| formula | space group | case | method | remark | result |
|---|---|---|---|---|---|
| cubic BaLaMgSbO6 | F-43m | neutral oxygen monovacancy (VO), O-rich growth conditions | ML-DFT-LDA | - | formation energy E_f 4.51 eV |
| Mg2TeO4 | P-1 | - | ML-HSE06 hybrid DFT | - | enthalpy of formation -2.02 eV atom⁻¹ |
| PdIr gate electrode on a-Al2O3 | - | - | ML-r2SCAN meta-GGA | a learned potential made the glass | unrelaxed work of separation 1.06 J m⁻² |
| rhombohedral Ca5Mg3In4Si4Pt3 | R-3m | - | ML-r2SCAN meta-GGA | - | intraband plasma frequency 3.09 eV |
| (SiO2)0.567(SrO)0.402(La2O3)0.031 glass | - | - | ML-r2SCAN meta-GGA | a learned potential made the glass | E_form -3.17 eV atom⁻¹ |
| tetragonal Cu24PaAs7S32 | P-42m | - | ML-r2SCAN meta-GGA | - | predicted electronic band gap 0.00 eV |
| MnPd2Cu | I4/mmm | (112) surface | ML-DFT-LDA | - | E_vac − EF 5.00 eV |
| F in the Ni matrix (T = 500 K) | - | - | ML-r2SCAN meta-GGA | - | Gibbs free energy of grain boundary segregation -1.47 eV |
| Sr3P2 | Ia-3 | - | ML-r2SCAN and r2SCAN+rVV10 | - | static dielectric constant 10.2 |
| P-6m2 MoP(0001) on F-43m GaP(110) | - | - | ML-r2SCAN+rVV10 with HSE06 band edges | this method failed a lab check | Schottky barrier height for electrons 1.28 eV |
| Ba0.5Pb0.5Hf0.25Sn0.75O3/BaTi0.25Ge0.75O3 on GdScO3(001) | - | - | an ML model of a dielectric-dependent hybrid+SOC | this method failed a lab check | valence band offset (first layer relative to the second layer) 0.13 eV |
| CdIBr | R3m | - | ML-r2SCAN+rVV10 | - | predicted electronic band gap 2.71 eV |
| cubic Mo | Im-3m | dilute Rh solute | ML-r2SCAN meta-GGA | - | ΔH_sol (elemental solute reference) 0.60 eV |
| cubic NiSi64 | P-43m | - | ML-HSE06 hybrid DFT | - | predicted electronic band gap 0.83 eV |
| Ti3Ta2V2 | C2/m | - | ML-r2SCAN meta-GGA | - | K0 132 GPa |
| Sc3Si gate electrode on a-HfSiO4 | - | - | ML-r2SCAN meta-GGA | a learned potential made the glass | unrelaxed work of separation 3.15 J m⁻² |